Properties predicted by machine learning for possibly hypothetical materials.

Crystal  Method  Remark  Unrelaxed work of separation [J/m²]
RuY on amorphous SiO2  ML-r²SCAN  a learned potential made the glass  2.14
crystalline NbZrN$_2$/a-Al$_2$O$_3$  ML-r²SCAN  a learned potential made the glass  1.16
Os$_3$Hf/a-HfO$_2$  ML-r²SCAN  a learned potential made the glass  3.37
Ir$_3$Os/a-HfO$_2$  ML-r²SCAN  a learned potential made the glass  1.96
crystalline V$_3$Al/a-HfO$_2$  ML-r²SCAN  a learned potential made the glass  3.26
largely disordered NiCd/a-ZrO$_2$, interfacial oxygen 7 nm⁻²  ML-r²SCAN  a learned potential made the glass  2.88
crystalline Ta$_3$NbC$_4$/a-ZrO$_2$, interfacial oxygen 7 nm⁻²  ML-r²SCAN  a learned potential made the glass  2.87
W$_3$Cr/a-Al$_2$O$_3$  ML-r²SCAN  a learned potential made the glass  2.49
crystalline AuPt on amorphous Al2O3 with 2 O/nm² between them  ML-r²SCAN  a learned potential made the glass  1.46
crystalline CdTi/a-Al$_2$O$_3$  ML-r²SCAN  a learned potential made the glass  2.30
AuSr/a-HfSiO$_4$, interfacial oxygen 2 nm⁻²  ML-r²SCAN  a learned potential made the glass  1.93
crystalline TaTiN$_2$/a-Al$_2$O$_3$  ML-r²SCAN  a learned potential made the glass  0.88